Approximate values from a learned model for possibly hypothetical materials (not simulated directly).

When the calcium bismuth selenide CaBi2Se4 [Pm] is calculated with ML-r²SCAN, the electron effective mass along the c axis is 0.69 m₀.